Estimates, from a fitted model

Columns: ML-estimated mean atomic volume [Å³]; ML-estimated formation enthalpy [eV per atom]; ML-estimated polycrystalline bulk modulus [gigapascals]; ML-estimated Debye temperature [K]; ML-estimated indentation hardness [GPa]
Zn3LaPO7: 12.60 -2.55 106 393 5.7
TaTlMg3O9 [P-6c2, #188]: 11.90 -2.29 132 430 6.6
Ag2CrF6Li: 12.10 -2.31 61 280 2.0
Cs4ZnP4H22B10O16: 13.00 -1.35 15.5 245 2.1
SeIF9 [R3, #146]: 15.83 -1.52 13.0 176 1.3
W7Mo0.98Ga0.02Se16: 20.2 -0.65 49.1 236 4.1
CsTi2V2ZnH5O6: 11.28 -1.73 72 420 5.0
Rb2KCa2H5C4O14: 12.45 -1.92 35.3 355 1.8